ML-r²SCAN gives tetragonal Cu4Zn8Zr (#139) an estimated E_g^SOC of 0.00 eV.
ML-HSE predicts that Mg2(BO3)(OH) (P-1) has an estimated E_g^SOC of 6.48 eV.
ML-HSE gives rhombohedral Al4As4CaMg3Te4 (#160) an estimated E_g^SOC of 1.56 eV.
ML-HSE predicts that monoclinic Be2Ge3O8 (#14) has an estimated E_g^SOC of 4.92 eV.
ML-HSE gives rhombohedral CoF7Sn (#148) an estimated E_g^SOC of 4.15 eV.
ML-r²SCAN gives cubic Co9Si4V3 (#221) an estimated E_g^SOC of 0.00 eV.
ML-r2SCAN+rVV10 predicts that hexagonal BaMg3Te4 (#194) has an estimated E_g^SOC of 1.47 eV.
ML-HSE predicts that Mn3SrLaO6 (R-3) has an estimated E_g^SOC of 2.54 eV.
ML-HSE predicts that NaBa3NbO6 (R-3c) has an estimated E_g^SOC of 4.68 eV.
ML-r²SCAN predicts that Mg2Zr2Zn4BiPd12 (P4/mmm) has an estimated E_g^SOC of 0.00 eV.
ML-HSE gives monoclinic ClFeGe11H11Si (#9) an estimated E_g^SOC of 2.35 eV.
ML-r²SCAN gives hexagonal Ga3Rh2Sc3Zn (#189) an estimated E_g^SOC of 0.00 eV.